Neural-network predictions for possibly hypothetical materials.

Task: estimate the ML-r2SCAN on a learned potential's paths result for O vacancy (v(O)) diffusion in Ba2Co2O5 (I4_1/amd, #141) (ion charge: -2, path: the easiest).
Answer: barrier height for migration 0.8 eV

Q: What does ML-r2SCAN on a learned potential's paths give for Ga migration by the vacancy mechanism in RbGaO2 (Pbca) (charge: 2, path: the easiest)?
A: The barrier height for migration is 1.6 eV.

Q: What does ML-r2SCAN on a learned potential's paths give for In migration by the interstitial mechanism in Hf4Rh5In (P4/mmm) (path: the easiest)?
A: The barrier height for migration is 0.4 eV.

Q: What does ML-r2SCAN+rVV10 on a learned potential's paths give for Zn vacancy (v(Zn)) diffusion in C8H8N8S2Zn (P-1, #2) (ion charge: 1, path: the easiest)?
A: The barrier height for migration is 1.1 eV.

Task: estimate the ML-r2SCAN on a learned potential's paths result for Ni vacancy (v(Ni)) diffusion in Ni3Ge (Pm-3m, #221) (path: the easiest).
Answer: barrier height for migration 1.1 eV

Task: estimate the ML-r2SCAN on a learned potential's paths result for Ag migration by the interstitial mechanism in Ag2ZnSnS4 (I-42m) (charge: 1, path: the easiest).
Answer: barrier height for migration 0.1 eV

Q: What does ML-r2SCAN on a learned potential's paths give for migration of the Te interstitial in CdBe2Te3 (Cc, #9) (ion charge: 2, path: the easiest)?
A: The barrier height for migration is 0.1 eV.

Q: What does ML-r2SCAN on a learned potential's paths give for Bi vacancy (v(Bi)) diffusion in BiSi2Se6 (P2_1/c, #14) (ion charge: 2, path: the easiest)?
A: The barrier height for migration is 1.2 eV.